compound  method  hole barrier from Ga4GeO8 into Cu3NbSe4 [eV]
Ga4GeO8(001) (C2/m)/Cu3NbSe4(100) (P-43m) heterojunction  ML-r²SCAN+rVV10 with HSE06 band edges  -3.2